Machine-learning estimates for materials that may not exist.

[ML-r²SCAN+rVV10] amorphous Ca37.5Ba9.4B2.5O50.6 (remark: a learned potential made the glass): density = 3.56 g/cm³
[ML-r²SCAN+rVV10] amorphous aluminum-selenium (64 at.% Al and 36 at.% Se) (remark: a learned potential made the glass): density = 3.36 g/cm³
[ML-r²SCAN+rVV10] amorphous Nb22Ge7.7O70.3 (remark: a learned potential made the glass): density = 4.00 g/cm³
[ML-r²SCAN+rVV10] amorphous molybdenum-tellurium-sulfur (4 at.% Mo, 71 at.% Te and 25 at.% S) (remark: a learned potential made the glass): density = 5.07 g/cm³
[ML-r²SCAN+rVV10] amorphous As52Sb19Se29 (remark: a learned potential made the glass): density = 5.02 g/cm³
[ML-r²SCAN+rVV10] amorphous Al30.8Si5Ge2.7O61.5 (remark: a learned potential made the glass): density = 3.22 g/cm³
[ML-r²SCAN+rVV10] amorphous Ta32Hf30Nb23Al15 oxide (remark: a learned potential made the glass): density = 6.77 g/cm³
[ML-r²SCAN+rVV10] amorphous In25.1Hf12.4O62.5 (remark: a learned potential made the glass): density = 7.76 g/cm³
[ML-r²SCAN+rVV10] amorphous La26.6Y16.3O42.2N14.8 (remark: a learned potential made the glass): density = 5.72 g/cm³
[ML-r²SCAN+rVV10] amorphous Sn19.9Si11.8Ga2O66.3 (remark: a learned potential made the glass): density = 4.88 g/cm³
[ML-r²SCAN+rVV10] amorphous As27Si14Se39S20 (remark: a learned potential made the glass): density = 3.50 g/cm³
[ML-r²SCAN] amorphous Fe32Hf61B7 (remark: a learned potential made the glass): density = 12.58 g/cm³